Output of a DFT surrogate for real and hypothetical materials (not first-principles results).

formula & functional & remark & E$_v$(film) - E$_v$(substrate) [eV] \\
\hline
cubic GaSb(100)/cubic NaF(100) & ML-r2SCAN+rVV10 with HSE06 band edges & - & 5.90 \\
orthorhombic Ta$_3$N$_5$(110)/hexagonal CdSe(11-20) & ML-r2SCAN+rVV10 with HSE06 band edges & - & -0.41 \\
rock-salt LiI(110)/rhombohedral Y$_6$WO$_{12}$(11-20), fit 4 & ML-r2SCAN+rVV10 with HSE06 band edges & - & 0.97 \\
orthorhombic ScAlO$_3$(100)/trigonal SrSb$_2$O$_6$(10-11) & ML-r2SCAN+rVV10 with HSE06 band edges & - & 0.66 \\
tetragonal PtS(101)/rock-salt KI(100) & ML-r2SCAN+rVV10 with HSE06 band edges & - & 1.62 \\
rhombohedral InGaZnO$_4$(11-20)/cubic SiGe(110) & ML-r2SCAN+rVV10 with HSE06 band edges & - & -2.91 \\
chalcopyrite AgAlTe$_2$(110)/rhombohedral TlErS$_2$(0001) & ML-r2SCAN+rVV10 with HSE06 band edges & 4f levels left out & -0.89 \\
cubic SrS(100)/rhombohedral MoS$_2$(0001) & ML-r2SCAN+rVV10 with HSE06 band edges & - & 0.24 \\
cubic KZnF$_3$(100)/hexagonal BaAgSb(0001) & ML-r2SCAN+rVV10 with HSE06 band edges & - & -5.62 \\
cubic SnTe(100)/rhombohedral Ga$_2$O$_3$(01-12) & ML-r2SCAN+rVV10 with HSE06 band edges & - & 4.11 \\
Fm-3m SrCl2(111) on R-3m KErTe2(0001), fit 3 & ML-r2SCAN+rVV10 with HSE06 band edges & 4f levels left out & -5.88 \\
orthorhombic Na$_2$PtO$_2$(011)/rhombohedral RbLaO$_2$(0001) & ML-r2SCAN+rVV10 with HSE06 band edges & - & 0.02 \\
cubic Mg$_2$Sn(111)/trigonal MgI$_2$(0001) & ML-r2SCAN+rVV10 with HSE06 band edges & - & 3.92 \\
orthorhombic Ca$_2$SnO$_4$(010)/tetragonal Si$_3$Ge(112) [diamond structure (110)] & ML-r2SCAN+rVV10 with HSE06 band edges & - & -3.29 \\
monoclinic La$_2$Si$_2$O$_7$(001)/orthorhombic PbZrO$_3$(001) & ML-r2SCAN+rVV10 with HSE06 band edges & - & -1.19 \\
I-42m Cu2HgSiTe4(001) on Fm-3m GeTe(100) & ML-r2SCAN+rVV10 with HSE06 band edges & - & -0.31 \\
zinc-blende BeTe(110)/hexagonal AlN(11-20) & ML-r2SCAN+rVV10 with HSE06 band edges & - & 2.35 \\
trigonal CaCd$_2$Sb$_2$(0001)/cubic ZnSe(111)A, fit 2 & ML-r2SCAN+rVV10 with HSE06 band edges & - & 1.26 \\
γ-Bi$_2$MoO$_6$(100)/TiO$_2$(110) (P4$_2$/mnm) & ML-r2SCAN+rVV10 with HSE06 band edges & - & -0.19 \\
antifluorite Li$_2$O(111)/HfO$_2$(011) (Pbca) & ML-r2SCAN+rVV10 with HSE06 band edges & - & 0.42 \\
hexagonal K$_3$P(0001)/trigonal Se(10-10) & ML-r2SCAN+rVV10 with HSE06 band edges & - & 0.38 \\
tetragonal Pb$_2$ZrTiO$_6$(100) [perovskite (110)]/cubic La$_2$Hf$_2$O$_7$(110) & ML-r2SCAN+rVV10 with HSE06 band edges & - & 0.78 \\
orthorhombic FeSe$_2$(010)/cubic PrN(100) & ML-r2SCAN+rVV10 with HSE06 band edges & 4f levels left out & -0.47 \\
cubic SrCl$_2$(111)/monoclinic TaON(100) & ML-r2SCAN+rVV10 with HSE06 band edges & - & -0.80 \\
orthorhombic Cs$_2$Se$_3$(110)/cubic Rb$_2$SnCl$_6$(111) & ML-r2SCAN+rVV10 with HSE06 band edges & - & 3.04 \\
F-43m ZnTe(110) on P-3m1 CaMg2N2(10-11), fit 2 & ML-r2SCAN+rVV10 with HSE06 band edges & - & -0.29 \\
4H-CdBr$_2$(0001) [4H polytype]/tetragonal Cu$_2$ZnGeSe$_4$(101) & ML-r2SCAN+rVV10 with HSE06 band edges & - & -2.38 \\
cubic SrF$_2$(111)/cubic CaTe(100) & ML-r2SCAN+rVV10 with HSE06 band edges & - & -5.71 \\
cubic GeTe(100)/tetragonal CuInS$_2$(110), fit 2 & ML-r2SCAN+rVV10 with HSE06 band edges & - & 0.93 \\
hexagonal CaIn$_2$P$_2$(0001)/trigonal CaMg$_2$As$_2$(0001) & ML-r2SCAN+rVV10 with HSE06 band edges & - & 0.83 \\
tetragonal PbF$_4$(001)/cubic Si(100) & ML-r2SCAN+rVV10 with HSE06 band edges & - & -3.27 \\
Fd-3m Ge(111) on P21/c BaO2H2(001) & ML-r2SCAN+rVV10 with HSE06 band edges & - & 3.02 \\